- Co2FeMo6Ni2Rh4 (space group Amm2, orthorhombic): ML-DFT (r2SCAN) N(E_F) 0.693 per eV per atom
- Mg5Os2Sb (space group I4/mcm, tetragonal): ML-DFT (r2SCAN) N(E_F) 0.483 per eV per atom
- Mg3Pt3Zr2 (space group P63/mmc, hexagonal): ML-DFT (r2SCAN) N(E_F) 0.501 per eV per atom
- In6MoW2 (space group P6/mmm, hexagonal): ML-DFT (r2SCAN) N(E_F) 0.447 per eV per atom